{"compound": "MgYAgAl", "space_group": "F-43m", "method": "ML-r²SCAN", "Im ε_inter at ħω = 1.25 eV": 22.1}
{"compound": "MnNiCu2", "space_group": "P4/mmm", "method": "ML-r²SCAN", "Im ε_inter at ħω = 1.25 eV": 22.6}
{"compound": "BaAg2Fe5", "space_group": "Cmmm", "method": "ML-r²SCAN", "Im ε_inter at ħω = 1.25 eV": 24.5}
{"compound": "Ti5Rh2Pt", "space_group": "Pbam", "method": "ML-r²SCAN", "Im ε_inter at ħω = 1.25 eV": 39.4}
{"compound": "CaMg2Au4", "space_group": "Immm", "method": "ML-r²SCAN", "Im ε_inter at ħω = 1.25 eV": 25.6}
{"compound": "Tb2AgCu3", "space_group": "Fmmm", "method": "ML-r²SCAN", "Im ε_inter at ħω = 1.25 eV": 30.3}
{"compound": "Hf4VBi2", "space_group": "Im-3m", "method": "ML-r²SCAN", "Im ε_inter at ħω = 1.25 eV": 23.5}
{"compound": "LaSrPtGe2Si", "space_group": "Fmmm", "method": "ML-r²SCAN", "Im ε_inter at ħω = 1.25 eV": 16.1}
{"compound": "Ti8Hf3P2N3", "space_group": "P-3m1", "method": "ML-r²SCAN", "Im ε_inter at ħω = 1.25 eV": 30.2}
{"compound": "Ba2PtY", "space_group": "Cm", "method": "ML-r2SCAN+rVV10", "Im ε_inter at ħω = 1.25 eV": 20.9}
{"compound": "Pd5ZnAs", "space_group": "P4/mmm", "method": "ML-r²SCAN", "Im ε_inter at ħω = 1.25 eV": 36.2}
{"compound": "Ta2NbRh", "space_group": "Ama2", "method": "ML-r²SCAN", "Im ε_inter at ħω = 1.25 eV": 48.7}
{"compound": "PtNi2", "space_group": "Fd-3m", "method": "ML-r²SCAN", "Im ε_inter at ħω = 1.25 eV": 37.2}
{"compound": "Fe4IrPt3", "space_group": "I4/mmm", "method": "ML-r²SCAN", "Im ε_inter at ħω = 1.25 eV": 32.5}
{"compound": "Cu2ZnSbS4", "space_group": "I-42m", "method": "ML-r²SCAN", "Im ε_inter at ħω = 1.25 eV": 4.05}
{"compound": "Ca2ZnSi3", "space_group": "P63/mmc", "method": "ML-r²SCAN", "Im ε_inter at ħω = 1.25 eV": 8.9}
{"compound": "Sc4As3", "space_group": "R-3m", "method": "ML-r2SCAN+rVV10", "Im ε_inter at ħω = 1.25 eV": 14.7}
{"compound": "HfPdNiZn", "space_group": "I-4m2", "method": "ML-r²SCAN", "Im ε_inter at ħω = 1.25 eV": 28.3}
{"compound": "YCoAl5", "space_group": "P4/mmm", "method": "ML-r²SCAN", "Im ε_inter at ħω = 1.25 eV": 20.1}
{"compound": "La5UTe4", "space_group": "P4/mmm", "method": "ML-r²SCAN", "Im ε_inter at ħω = 1.25 eV": 12.1}
{"compound": "La3Zn2Sn2", "space_group": "Immm", "method": "ML-r²SCAN", "Im ε_inter at ħω = 1.25 eV": 20.8}
{"compound": "La2CoRh", "space_group": "P21/m", "method": "ML-r²SCAN", "Im ε_inter at ħω = 1.25 eV": 34.2}
{"compound": "YIr3Ru2", "space_group": "Imma", "method": "ML-r²SCAN", "Im ε_inter at ħω = 1.25 eV": 55.4}
{"compound": "ZnSc2S3", "space_group": "P-3m1", "method": "ML-r²SCAN", "Im ε_inter at ħω = 1.25 eV": 10.8}
{"compound": "Y3Zr2V3Ni2B5", "space_group": "P4/nmm", "method": "ML-r2SCAN+rVV10", "Im ε_inter at ħω = 1.25 eV": 27.3}
{"compound": "Pd6SbAl", "space_group": "P4/mmm", "method": "ML-r²SCAN", "Im ε_inter at ħω = 1.25 eV": 50.3}
{"compound": "Ti6Sn5", "space_group": "P63/mmc", "method": "ML-r²SCAN", "Im ε_inter at ħω = 1.25 eV": 27.3}
{"compound": "LaCd", "space_group": "P21/m", "method": "ML-r²SCAN", "Im ε_inter at ħω = 1.25 eV": 32.2}
{"compound": "Ge6AuCo", "space_group": "P-6m2", "method": "ML-r²SCAN", "Im ε_inter at ħω = 1.25 eV": 45.2}
{"compound": "Nd2Ni2Al", "space_group": "Immm", "method": "ML-r²SCAN", "Im ε_inter at ħω = 1.25 eV": 30.4}
{"compound": "MoNi2Pd", "space_group": "Pmm2", "method": "ML-r²SCAN", "Im ε_inter at ħω = 1.25 eV": 43.4}
{"compound": "Zr2FePt5", "space_group": "Pbam", "method": "ML-r²SCAN", "Im ε_inter at ħω = 1.25 eV": 25.9}